Estimated by a model fitted to DFT

| compound | functional | remark | interfacial work of separation [J/m2] |
|---|---|---|---|
| hexagonal Os (0001)/cubic GeTe (110) junction | ML-r2SCAN+rVV10 | this method failed a lab check: work of separation | 2.35 |
| orthorhombic Ba₂ZnAs₂ (010)/cubic YPtSb (110) junction | ML-r2SCAN+rVV10 | - | 0.84 |
| cubic Nb (110)/cubic SrTe (100) junction | ML-r2SCAN+rVV10 | this method failed a lab check: work of separation | 1.11 |
| cubic LaNi₂ (100)/cubic HoTl (110) junction | ML-r2SCAN+rVV10 | - | 2.35 |
| tetragonal Mo₃B₂ (110)/trigonal MgI₂ (0001) junction | ML-r2SCAN+rVV10 | this method failed a lab check: work of separation | 0.37 |
| trigonal CaMg₂N₂ (0001)/cubic Cu₂O (111) junction | ML-r2SCAN+rVV10 | - | 1.59 |
| cubic Pd₁₆S₇ (110)/cubic Au (111) junction | ML-r2SCAN+rVV10 | - | 2.26 |
| Pm-3m PbTiO3(110) on R-3m Sr2NBr(10-14) | ML-r2SCAN+rVV10 | - | 1.14 |
| orthorhombic ZrSi₂ (010)/rhombohedral Sb₂Te₃ (0001) junction | ML-r2SCAN+rVV10 | this method failed a lab check: work of separation | 1.81 |
| Fm-3m Pt(100) on Fm-3m Rh2P(100) | ML-r2SCAN+rVV10 | - | 5 |
| tetragonal BaNb₄O₆ (001)/tetragonal TaO₂ (100) junction | ML-r2SCAN+rVV10 | - | 1.24 |
| interface between Cu (111) and C49-structured HfSi₂ (111) | ML-r2SCAN+rVV10 | this method has passed no lab check, and failed one on pairs that react | 3.01 |
| hexagonal Ti₃SiC₂ (0001)/cubic Pt (100) junction | ML-r2SCAN+rVV10 | - | 6.38 |
| cubic ThGe (100)/hexagonal SrIn₂P₂ (0001) junction | ML-r2SCAN+rVV10 | this method failed a lab check: work of separation | 1.57 |
| hexagonal CuI (101̄0)/trigonal CaCd₂Sb₂ (101̄1) junction | ML-r2SCAN+rVV10 | - | 0.41 |
| Im-3m Cs(100) on F-43m BP(100) | ML-r2SCAN+rVV10 | this method failed a lab check: work of separation | 1.69 |
| cubic PrMg (100)/hexagonal Sc₅Si₃ (0001) junction | ML-r2SCAN+rVV10 | - | 2.06 |
| cubic Ra (100)/hexagonal Ti (101̄0) junction | ML-r2SCAN+rVV10 | - | 1.39 |
| Fd-3m LaPt2(111) on P63/mmc Sc2O2S(0001) | ML-r2SCAN+rVV10 | this method failed a lab check: work of separation | 1.31 |
| orthorhombic LaRh (010)/cubic Na₂Se (110) junction | ML-r2SCAN+rVV10 | this method failed a lab check: work of separation | 0.59 |
| tetragonal BaTiO₃ (110)/cubic K₂Te (111) junction | ML-r2SCAN+rVV10 | - | 0.28 |
| trigonal Ni₂In₃ (0001)/tetragonal La₂BiO₂ (101) junction | ML-r2SCAN+rVV10 | - | 1.44 |
| monoclinic ScNbO₄ (110)/hexagonal GaN (101̄0) junction | ML-r2SCAN+rVV10 | - | 1.16 |
| interface between Ru (0001) and In₂O₃ (112̄0) (corundum type) | ML-r2SCAN+rVV10 | this method failed a lab check: a work of adhesion's change between two substrates | 2.14 |